A machine-learned model estimated all of the following values to approximate the stated functional; they are not calculations or measurements. Some random noise has been added.

As for a single Ag interstitial added to the vacancy-dopant cluster Te4V in germanium, the incremental binding energy (separate cluster and interstitial minus the combined complex, all neutral) with ML-HSE comes out at about 1.4 eV.
For reference, the ML-r2SCAN+rVV10 interfacial work of separation for an overlayer of Sn(100) on wurtzite-type ZnO(10-10) with 2.6 atoms/nm² of H at the buried interface (remark: this method failed a lab check: a work of adhesion's change between two substrates) is about 0.89 J/m^2.
When the Cl interstitial at the boundary between Si(110) and a film of Au (remark: an idealized interface) is treated with ML-r²SCAN, the segregation energy (negative when the best interface site is more stable than a site inside the semiconductor) is -2.3 eV.
The value we adopt for the ML-HSE binding energy (neutral defects, isolated defects minus complex) of C on O's site next to Sb on O's site in monoclinic ZrO2 (P21/c) is 1.73 eV.
This section concerns the Sn(100)/CuAl2-type Mo2B(101) interface after the addition of Al impurities at 2.5e14 cm⁻² (remark: this method has passed no lab check, and failed one on pairs that react), whose work of separation (relaxed separated slabs minus the joined interface, per unit area, with the impurity on its preferred side) in ML-r2SCAN+rVV10 is about 2.5 J/m^2.
Density functional theory with ML-HSE puts the binding energy Eb for neutral pair from neutral constituents (> 0 is attractive) for the Bi-vacancy pair (BiGe–VGe) in zinc-blende Si0.5Ge0.5 (F-43m, atomically ordered alloy) at 2.1 eV.
In the case of diamond-cubic Ge (Fd-3m) containing an interstitial Co atom attached to a vacancy decorated with three Te on adjacent substitutional sites, the interstitial binding energy (relative to the existing neutral cluster and a distant neutral interstitial, positive if bound) from ML-HSE is about 2.01 eV.
Checked the ML-r2SCAN+rVV10 relaxed work of separation for the AgMg(110)/ilmenite-type ZnTiO3(0001) interface after the addition of 1.1e15 F atoms per square centimetre (remark: this method failed a lab check: a work of adhesion's change between two substrates) and got about 1.1 J/m^2.
The interface segregation energy for one O atom in an interstitial position at the Si(111) face beneath a layer of V3Pd (relaxed from COD 1523039) (remark: an idealized interface), according to ML-r²SCAN, is about -0.6 eV.
With exchange and correlation described by ML-HSE, the trapping energy (energy released when the neutral cluster binds one more neutral interstitial) for a complex of one vacancy and two P on adjoining lattice sites in diamond-cubic Ge (Fd-3m) after capturing interstitial vanadium is 3.54 eV.
We consider an interface between a-Zr0.9Y0.1O1.95 and Si(001) containing In on the Si sublattice (remark: an idealized interface; a learned potential made the glass), for which the ML-r²SCAN segregation energy is 0.09 eV.
